Within ML-r²SCAN+U+rVV10 shifted to the HSE06 gap, Li2PbMoCl8 (P-1) is found to have a direct absorption at 589 nm of 3.7 per μm.
S on As's site in SiAs (C2/m) (in the growth that favours it most) was studied in ML-r²SCAN+rVV10 with HSE06 band edges (remark: further charges may be stable), where its formation energy with Fermi level at valence band top (charge +1) equals 0.42 eV.